Estimates, from a fitted model

# ML-estimated formation energy [eV/atom]; ML-estimated incompressibility [GPa]; ML-estimated thermal conductivity κ [W/(m K)]; ML-estimated Debye characteristic temperature [K]; ML-estimated melting temperature T_m [K]
Ti8Te3 -0.54 110 3.17 280 1756
Mo2.85As0.15Ir -0.11 302 11.2 380 2208
LaPb3F15 -2.4 35.2 1.00 220 730
Al2BeH8 -0.03 14.5 7.9 470 467
AlS -1.2 31.9 11.6 320 1374
AgF4Ho -3.3 88 1.41 280 1153
Ca2Cs3La4Rb3S11 -2.1 33.2 1.05 220 1591
As9Hf2Na10Nd3 -0.9 41.8 1.50 250 1442